Machine-learning estimates, not calculations

formula; system; theory; remark; (0/-) thermodynamic transition level below the conduction band edge [eV]
4H-SiC; platinum substitutional on carbon complexed with a nitrogen substitutional on carbon; ML-HSE; shallow levels aren't counted; 0.65